compound	functional	remark	predicted Tauc gap [eV]
non-crystalline Ta0.75Si0.25O2.375	ML-r²SCAN with HSE06's shift	a learned potential made the glass; this method failed a lab check	4.85
non-crystalline Se86Si14	ML-r²SCAN with HSE06's shift	a learned potential made the glass; this method failed a lab check	1.63
amorphous Au68Zr32 oxide	ML-r²SCAN with HSE06's shift	a learned potential made the glass; this method failed a lab check	3.32
amorphous Y56Ge18S26	ML-r²SCAN with HSE06's shift	a learned potential made the glass; this method failed a lab check	2.39
amorphous Ge44Sn12Te23S21	ML-r²SCAN with HSE06's shift	a learned potential made the glass; this method failed a lab check	0.47
amorphous Si55Zr27P10Al8 oxide	ML-r²SCAN with HSE06's shift	a learned potential made the glass; this method failed a lab check	5.90
non-crystalline AlHfMgOxNy (Al:Hf:Mg = 44:32:24, O:N = 58:42)	ML-r²SCAN with HSE06's shift	a learned potential made the glass; this method failed a lab check	3.92
non-crystalline Y0.64Bi0.25W0.11O1.665	ML-r²SCAN with HSE06's shift	a learned potential made the glass; this method failed a lab check	3.72
amorphous Si50Ti22P15Zn13 oxide	ML-r²SCAN with HSE06's shift	a learned potential made the glass; this method failed a lab check	4.62
non-crystalline As39Ba18In26Te17	ML-r²SCAN with HSE06's shift	a learned potential made the glass; this method failed a lab check	1.07
non-crystalline Te0.35Bi0.3Ga0.19Ca0.16O1.595	ML-r²SCAN with HSE06's shift	a learned potential made the glass; this method failed a lab check	3.61
amorphous 85.1SiO<sub>2</sub>-12.3TiO<sub>2</sub>-2.6Al<sub>2</sub>O<sub>3</sub> (mol%)	ML-r²SCAN with HSE06's shift	a learned potential made the glass; this method failed a lab check	4.92
non-crystalline AlZrBOxNy (Al:Zr:B = 66:19:15, O:N = 85:15)	ML-r²SCAN with HSE06's shift	a learned potential made the glass; this method failed a lab check	4.62
amorphous Si59Pb41 oxide	ML-r²SCAN with HSE06's shift	a learned potential made the glass; this method failed a lab check	4.17
non-crystalline Nb0.6Si0.4O2.3	ML-r²SCAN with HSE06's shift	a learned potential made the glass; this method failed a lab check	4.44
non-crystalline Nb0.7Te0.24Li0.06O2.26	ML-r²SCAN with HSE06's shift	a learned potential made the glass; this method failed a lab check	3.88
non-crystalline Ti0.69Si0.25La0.06O1.97	ML-r²SCAN with HSE06's shift	a learned potential made the glass; this method failed a lab check	4.22
non-crystalline Ge9Sb44Te47	ML-r²SCAN with HSE06's shift	a learned potential made the glass; this method failed a lab check	0.47
non-crystalline ScCaOxNy (Sc:Ca = 91:9, O:N = 42:58)	ML-r²SCAN with HSE06's shift	a learned potential made the glass; this method failed a lab check	3.09
non-crystalline Se55Zn6Zr39	ML-r²SCAN with HSE06's shift	a learned potential made the glass; this method failed a lab check	2.23
non-crystalline Ga0.52Sn0.38Hf0.1O1.74	ML-r²SCAN with HSE06's shift	a learned potential made the glass; this method failed a lab check	2.97
non-crystalline Si0.6Ge0.25W0.15O2.15	ML-r²SCAN with HSE06's shift	a learned potential made the glass; this method failed a lab check	4.93
non-crystalline Ti0.6Ba0.31Zr0.09O1.69	ML-r²SCAN with HSE06's shift	a learned potential made the glass; this method failed a lab check	4.46
non-crystalline Si0.75Al0.15Ca0.1O1.825	ML-r²SCAN with HSE06's shift	a learned potential made the glass; this method failed a lab check	7.01